Estimates for ideal, clean interfaces

- barium iodide (101)/titanium dioxide (101) [P42/mnm] interface: ML-estimated r²SCAN+rVV10 work of separation 0.45 J/m²
- indium germanate (010)/gallium phosphide (111)A interface: ML-estimated r²SCAN+rVV10 work of separation 1.54 J/m²
- tungsten disilicide (101)/calcium molybdate (101) interface: ML-estimated r²SCAN+rVV10 (remark: this method failed a lab check: work of separation) work of separation 0.8 J/m²
- Pm-3m TbHg(100) on Im-3m W(110): ML-estimated r²SCAN+rVV10 work of separation 3.41 J/m²
- gallium phosphide (110)/DyNiSb(110) interface: ML-estimated r²SCAN+rVV10 work of separation 1.42 J/m²
- Fm-3m Pt(111) on P63/mmc Tm(10-10): ML-estimated r²SCAN+rVV10 work of separation 5.26 J/m²
- Cmce LaOS(110) on Pnma GeS(100): ML-estimated r²SCAN+rVV10 work of separation 0.52 J/m²
- thorium monoselenide (100)/rhombohedral indium monoselenide (0001) interface: ML-estimated r²SCAN+rVV10 (remark: this method failed a lab check: work of separation) work of separation 0.39 J/m²